Properties predicted by machine learning for possibly hypothetical materials (not first-principles results):

| crystal | symmetry | method | vibrational free energy at 298 K [meV/atom] |
|---|---|---|---|
| ZnIn2GeN4 | I-42m | ML-DFT-r2SCAN | 40 |
| Mn5AlO12 (manganese aluminum oxide) | C2/m, No. 12 | ML-r2SCAN+U+rVV10 | 67 |
| NbPd3 intermetallic | I4/mmm, No. 139 | ML-DFT-r2SCAN | -26 |
| AuInSe (gold indium selenide) | Cm, No. 8 | ML-r2SCAN+rVV10 | -57 |
| SrTb2Se4 (strontium terbium selenide) | Pnma, No. 62 | ML-r2SCAN+rVV10 | -46 |
| MgSbTaO6 | P-31c | ML-DFT-r2SCAN | 49 |
| samarium arsenate (SmAsO4) | P21/c, No. 14 | ML-DFT-r2SCAN | 43 |
| BiMnGaO5 (bismuth manganese gallium oxide) | Pbam, No. 55 | ML-r2SCAN+U | 39 |
| CaCd2S3 (calcium cadmium sulfide) | P63/mmc, No. 194 | ML-DFT-r2SCAN | -24 |
| CrMg5P4N | Pm, No. 6 | ML-DFT-r2SCAN | 17 |
| Sn2AlBeNa3O8 | P21212, No. 18 | ML-DFT-r2SCAN | 48 |
| rubidium hexafluorogermanate (Rb2GeF6) | Fdd2, No. 43 | ML-DFT-r2SCAN | -3 |
| Ba2Nb2O7 (barium niobium oxide) | Imma, No. 74 | ML-r2SCAN+rVV10 | 23 |
| SrLu2SnO6 (strontium lutetium tin oxide) | R3, No. 146 | ML-r2SCAN+U | 26 |
| GeAs2S5 | Im-3, No. 204 | ML-DFT-r2SCAN | -12 |
| CoSeF6 | I41/a | ML-r2SCAN+U | 12 |
| In6TaSiAs2N11 | Pm, No. 6 | ML-DFT-r2SCAN | 39 |
| CoB | Cmcm | ML-DFT-r2SCAN | 59 |
| Sr3CdGeO6 | R-3c | ML-DFT-r2SCAN | 19 |
| silicon nitride (Si3N4) | P63/m, No. 176 | ML-DFT-r2SCAN | 108 |
| niobium trisulfide (NbS3) | C2/m, No. 12 | ML-r2SCAN+rVV10 | 15 |
| BaFeMn2F8 (barium iron manganese fluoride) | P-1, No. 2 | ML-r2SCAN+U | -1 |
| bismuth disulfide (BiS2) | C2/m, No. 12 | ML-r2SCAN+rVV10 | -30 |
| Ca2TaVO6 (calcium tantalum vanadium oxide) | I4/m, No. 87 | ML-r2SCAN+U | 38 |